Learned estimates of DFT results for possibly hypothetical materials:

Task: estimate the ML-HSE06+SOC result for the interface of AlGaSb (Al content 81.25%) with AlSbP (P content 93.75%) on InAs(110) (remark: this method failed a lab check).
Answer: ΔE_c (AlSb0.0625P0.9375 relative to Al0.8125Ga0.1875Sb) -0.9 eV

Task: estimate the ML-HSE06+SOC result for In0.8125Ga0.1875As/In0.3125Al0.6875As0.5625Sb0.4375 on In0.55Ga0.45As(001) (remark: this method failed a lab check).
Answer: ΔE_c (In0.3125Al0.6875As0.5625Sb0.4375 relative to In0.8125Ga0.1875As) 1.1 eV

Task: estimate the ML-HSE06+SOC result for the interface of InGaAs (In content 6.25%) with InGaP (In content 50%) on Ge(001) (remark: this method failed a lab check).
Answer: ΔE_c (In0.5Ga0.5P relative to In0.0625Ga0.9375As) 0.3 eV

Q: What does ML-HSE06+SOC give for the interface of InAsSb (Sb content 18.75%) with InPSb (Sb content 50%) on InAs(001) (remark: this method failed a lab check)?
A: The ΔE_c (InP0.5Sb0.5 relative to InAs0.8125Sb0.1875) is 0.5 eV.

Task: estimate the ML-HSE06+SOC result for the interface of ZnSe with GaAsP (P content 12.5%) on GaAs(001) (remark: this method failed a lab check).
Answer: ΔE_c (GaAs0.875P0.125 relative to ZnSe) 0.0 eV

Task: estimate the ML-HSE06+SOC result for the interface of InGaP (In content 81.25%) with AlGaAs (Al content 87.5%) on InP(001) (remark: this method failed a lab check).
Answer: ΔE_c (Al0.875Ga0.125As relative to In0.8125Ga0.1875P) 0.3 eV

Q: What does ML-HSE06+SOC give for the interface of InAsP (P content 6.25%) with In0.3125Al0.6875As0.5Sb0.5 on InP(001) (remark: this method failed a lab check)?
A: The ΔE_c (In0.3125Al0.6875As0.5Sb0.5 relative to InAs0.9375P0.0625) is 1.1 eV.

Task: estimate the ML-HSE06+SOC result for the interface of InGaP (In content 50%) with In0.25Ga0.75As0.6875P0.3125 on GaAs(001) (remark: this method failed a lab check).
Answer: ΔE_c (In0.25Ga0.75As0.6875P0.3125 relative to In0.5Ga0.5P) -0.2 eV

Q: What does ML-HSE06+SOC give for the interface of Zn0.625Cd0.375S0.625Se0.3125Te0.0625 with MgS on InP(110) (remark: this method failed a lab check)?
A: The ΔE_c (MgS relative to Zn0.625Cd0.375S0.625Se0.3125Te0.0625) is 1.0 eV.

Q: What does ML-HSE06+SOC give for the interface of GaAs with Al0.375Ga0.625As0.6875Sb0.3125 on GaP(001) (remark: this method failed a lab check)?
A: The ΔE_c (Al0.375Ga0.625As0.6875Sb0.3125 relative to GaAs) is -0.2 eV.

Q: What does ML-HSE06+SOC give for the interface of ZnCdSe (Zn content 62.5%) with GaPSb (Sb content 75%) on ZnSe(001) (remark: this method failed a lab check)?
A: The ΔE_c (GaP0.25Sb0.75 relative to Zn0.625Cd0.375Se) is 0.4 eV.

Task: estimate the ML-HSE06+SOC result for the interface of GaN with InGaN (In content 6.25%) on Al0.9375Ga0.0625N(0001) (remark: this method failed a lab check).
Answer: ΔE_c (In0.0625Ga0.9375N relative to GaN) -0.2 eV

Q: What does ML-HSE06+SOC give for AlAs0.875Sb0.125/Si0.5Ge0.5 on Ge(110) (remark: this method failed a lab check)?
A: The ΔE_c (Si0.5Ge0.5 relative to AlAs0.875Sb0.125) is -0.1 eV.

Q: What does ML-HSE06+SOC give for the interface of CdSe with CdSe on MgSe0.9375Te0.0625(001) (remark: this method failed a lab check)?
A: The ΔE_c (second layer relative to the first layer) is 0.0 eV.

Q: What does ML-HSE06+SOC give for the interface of In0.0625Ga0.9375As0.125P0.875 with InAlAs (In content 87.5%) on InAs(001) (remark: this method failed a lab check)?
A: The ΔE_c (In0.875Al0.125As relative to In0.0625Ga0.9375As0.125P0.875) is -0.2 eV.

Task: estimate the ML-HSE06+SOC result for the interface of In0.375Al0.4375Ga0.1875As with Cd0.9375Mg0.0625S0.3125Se0.6875 on GaSb(001) (remark: this method failed a lab check).
Answer: ΔE_c (Cd0.9375Mg0.0625S0.3125Se0.6875 relative to In0.375Al0.4375Ga0.1875As) -0.2 eV

Q: What does ML-HSE06+SOC give for the interface of GaAs with AlSb on InP(001) (remark: this method failed a lab check)?
A: The ΔE_c (AlSb relative to GaAs) is 0.6 eV.

Task: estimate the ML-HSE06+SOC result for the interface of HgMgSe (Hg content 43.75%) with AlGaSb (Al content 6.25%) on InAs(110) (remark: this method failed a lab check).
Answer: ΔE_c (Al0.0625Ga0.9375Sb relative to Hg0.4375Mg0.5625Se) 0.7 eV

Q: What does ML-HSE06+SOC give for the interface of Ge with In0.75Al0.25As0.0625P0.9375 on Cd0.625Mg0.375S(110) (remark: this method failed a lab check)?
A: The ΔE_c (In0.75Al0.25As0.0625P0.9375 relative to Ge) is 0.4 eV.

Q: What does ML-HSE06+SOC give for the interface of InAlP (In content 93.75%) with In0.75Al0.1875Ga0.0625As on InP(110) (remark: this method failed a lab check)?
A: The ΔE_c (In0.75Al0.1875Ga0.0625As relative to In0.9375Al0.0625P) is -0.2 eV.

Q: What does ML-HSE06+SOC give for the interface of HgMgS (Hg content 43.75%) with GaAsP (P content 6.25%) on GaP(001) (remark: this method failed a lab check)?
A: The ΔE_c (GaAs0.9375P0.0625 relative to Hg0.4375Mg0.5625S) is 0.7 eV.

Task: estimate the ML-HSE06+SOC result for the interface of InP with AlGaAs (Al content 18.75%) on AlAs0.875P0.125(001) (remark: this method failed a lab check).
Answer: ΔE_c (Al0.1875Ga0.8125As relative to InP) 0.3 eV

Q: What does ML-HSE06+SOC give for the interface of In0.6875Ga0.3125As0.5P0.5 with AlAsP (P content 12.5%) on InP(001) (remark: this method failed a lab check)?
A: The ΔE_c (AlAs0.875P0.125 relative to In0.6875Ga0.3125As0.5P0.5) is 0.4 eV.

Q: What does ML-HSE06+SOC give for the interface of Hg0.25Zn0.25Mg0.5S with Al0.0625Ga0.9375As0.8125P0.1875 on In0.3125Ga0.6875P(110) (remark: this method failed a lab check)?
A: The ΔE_c (Al0.0625Ga0.9375As0.8125P0.1875 relative to Hg0.25Zn0.25Mg0.5S) is 0.5 eV.

Q: What does ML-HSE06+SOC give for the interface of GaAsP (P content 6.25%) with In0.75Ga0.25As0.6875P0.3125 on GaAs(001) (remark: this method failed a lab check)?
A: The ΔE_c (In0.75Ga0.25As0.6875P0.3125 relative to GaAs0.9375P0.0625) is -0.4 eV.

Q: What does ML-HSE06+SOC give for In0.9375Al0.0625As0.875Sb0.125/Cd0.5Mg0.5Se0.625Te0.375 on InP(001) (remark: this method failed a lab check)?
A: The ΔE_c (Cd0.5Mg0.5Se0.625Te0.375 relative to In0.9375Al0.0625As0.875Sb0.125) is 0.7 eV.

Q: What does ML-HSE06+SOC give for the interface of AlAsP (P content 6.25%) with SiGe (Ge content 40.625%) on Ge(001) (remark: this method failed a lab check)?
A: The ΔE_c (Si0.59375Ge0.40625 relative to AlAs0.9375P0.0625) is -0.3 eV.

Q: What does ML-HSE06+SOC give for the interface of AlAsP (P content 6.25%) with Al0.8125Ga0.1875As0.0625Sb0.9375 on GaAs(110) (remark: this method failed a lab check)?
A: The ΔE_c (Al0.8125Ga0.1875As0.0625Sb0.9375 relative to AlAs0.9375P0.0625) is -0.2 eV.

Task: estimate the ML-HSE06+SOC result for the interface of InGaAs (In content 31.25%) with In0.9375Al0.0625As0.3125P0.6875 on GaAs(001) (remark: this method failed a lab check).
Answer: ΔE_c (In0.9375Al0.0625As0.3125P0.6875 relative to In0.3125Ga0.6875As) 0.1 eV

Task: estimate the ML-HSE06+SOC result for InAs/In0.8125Ga0.1875As0.625P0.375 on In0.25Al0.75As(001) (remark: this method failed a lab check).
Answer: ΔE_c (In0.8125Ga0.1875As0.625P0.375 relative to InAs) 0.2 eV

Task: estimate the ML-HSE06+SOC result for the interface of In0.75Al0.25P0.9375Sb0.0625 with GaPSb (Sb content 62.5%) on InP(110) (remark: this method failed a lab check).
Answer: ΔE_c (GaP0.375Sb0.625 relative to In0.75Al0.25P0.9375Sb0.0625) 0.2 eV

Task: estimate the ML-HSE06+SOC result for AlAs/Al0.5Ga0.5As on In0.625Al0.375As(001) (remark: this method failed a lab check).
Answer: ΔE_c (Al0.5Ga0.5As relative to AlAs) 0.1 eV